Q: What does ML-r²SCAN give for ZrNi on a 3C-SiC (100) substrate?
A: The interfacial energy is 1.42 J/m2.

Q: What does ML-r²SCAN give for DyRhSn in P-62m?
A: The modulus of rigidity (G) is 42.2 GPa.

Task: estimate the ML-r2SCAN+rVV10 with HSE06 band edges result for P-3m1 HfTe2(0001) on Fm-3m Be2C(111) (remark: this method failed a lab check).
Answer: Schottky barrier Φ_n 1.76 eV

Q: What does ML-r²SCAN give for SiO2/HfO2 (amorphous, oxide dipole layer with Sn/Ga = 75/25) (remark: a learned potential made the glass; this method failed a lab check; the HfO2 is largely crystalline)?
A: The ΔV_th is 0.019 V.

Q: What does ML-r²SCAN give for LiClO4·3H2O in P63mc?
A: The r2SCAN high-frequency relative permittivity is 2.21.

Task: estimate the ML-r2SCAN+rVV10 result for BaF2 (111) grown on Cu2ZnGeSe4 (001) (remark: this method failed a lab check).
Answer: interface separation energy 0.40 J/m2

Q: What does ML-r2SCAN+rVV10 give for K3Mg2Cl7 in I4/mmm?
A: The enthalpy of formation is -2.28 eV per atom.

Task: estimate the ML-r²SCAN result for KCaMnUSr6 in P1.
Answer: predicted energy gap 0.00 eV